Estimates from a network trained on simulations for known or invented materials.

When NaBr (110) grown on ferroelectric orthorhombic ZrO2 (100) is calculated with ML-r2SCAN+rVV10 (remark: this method failed a lab check), the work of separation is 0.6 J/m².
We ran ML-r2SCAN+rVV10 on TaSi2 (10-10) grown on GeS (100) (remark: this method failed a lab check) and found that its work of separation is 1.5 J/m².
We ran ML-r2SCAN+rVV10 on P21/m ZrTe3(001) on P63/mmc RhTe(10-10) (remark: this method failed a lab check) and found that its work of separation is 0.4 J/m².
When Pm-3m ScRh3(100) on R-3m Bi2Te2Se(0001) is calculated with ML-r2SCAN+rVV10 (remark: this method failed a lab check), the work of separation is 2.2 J/m².
When TiB (001) grown on Te2O5 (100), fit 2 is calculated with ML-r2SCAN+rVV10 (remark: this method failed a lab check), the work of separation is 5.2 J/m².
When Bi2Se3 (0001) grown on W5Si3 (110) is calculated with ML-r2SCAN+rVV10 (remark: this method failed a lab check), the work of separation is 1.8 J/m².
When Nb (110) grown on Ta6S (10-1) is calculated with ML-r2SCAN+rVV10 (remark: this method failed a lab check), the work of separation is 4.1 J/m².
We ran ML-r2SCAN+rVV10 on P6322 Ni3N(10-11) on F-43m CdS(100), fit 2 (remark: this method failed a lab check) and found that its work of separation is 2.5 J/m².
When MgTe2 (110) grown on Li (100) is calculated with ML-r2SCAN+rVV10 (remark: this method failed a lab check), the work of separation is 2.0 J/m².
We ran ML-r2SCAN+rVV10 on ZrMo2O8 (001) grown on TiN (100) (remark: this method failed a lab check) and found that its work of separation is 1.6 J/m².
When ZrSe2 (0001) grown on ScAs (100) is calculated with ML-r2SCAN+rVV10 (remark: this method failed a lab check), the work of separation is 0.5 J/m².
When InP (110) grown on FePd (100) is calculated with ML-r2SCAN+rVV10 (remark: this method failed a lab check), the work of separation is 2.5 J/m².